Calculated results with some random noise added

We ran approximate HSE06 on a nearest-neighbor pair of an oxygen interstitial and an extra, interstitial carbon atom in 4H-SiC (space group P63mc) and found that its energy of the 0/-1 transition above the valence band top is 2.94 eV.